Fe on amorphous ZrO2 with 4.5 O/nm² between them by ML-DFT-r2SCAN (remark: a learned potential made the glass; this method failed a lab check) -> effective workfunction Φ_eff 4.60 eV
Hf3Ta on amorphous HfO2 with 4.5 O/nm² between them by ML-DFT-r2SCAN (remark: a learned potential made the glass; this method failed a lab check) -> effective workfunction Φ_eff 3.55 eV
AuV on amorphous HfO2 by ML-DFT-r2SCAN (remark: a learned potential made the glass; this method failed a lab check) -> effective workfunction Φ_eff 4.13 eV
crystalline NbW on amorphous HfSiO4 by ML-DFT-r2SCAN (remark: a learned potential made the glass; this method failed a lab check) -> effective workfunction Φ_eff 4.19 eV